Estimated by a model fitted to DFT

surrogate HSE predicts that Ag on Si's site next to Re on Si's site in 4H-SiC (P63mc) has a pair binding energy for E_F at the VBM (positive if bound) of 0.47 eV.
estimated HSE gives the Al(Zr)-Na(i) associate in m-zirconium(IV) oxide (remark: shallow levels aren't counted) a (+/0) donor level above the valence band of 0.7 eV.
ML-predicted r²SCAN predicts that vacancy-assisted diffusion of substitutional gallium on silicon sites in fluorite-type cobalt disilicide has a migration barrier of 1.93 eV.
ML-predicted HSE gives a K-for-Ti substitution adjacent to a N interstitial in rutile titanium(IV) oxide (remark: shallow levels aren't counted) a (2-/3-) triple acceptor level above the valence band of 2.15 eV.